A fitted model's guesses for materials that may not exist:

crystal & space group & case & theory & remark & charge-state transition level (0/-) referenced to the VBM [eV] \\
\hline
Ta9VO25 & I-4 & Si_V defect & ML-r2SCAN with HSE06 band edges & further charges may be stable & 0.9 \\
GaO & Immm & C on O's site & ML-r2SCAN with HSE06 band edges & further charges may be stable & 1.4 \\
NaPbIn5O9 & P2_1/c & Zn_Pb defect & ML-DD-RSH-CAM & further charges may be stable & 3.5 \\
As2Te2S & C2/m & S_As defect & ML-DD-RSH-CAM & further charges may be stable & 0.3 \\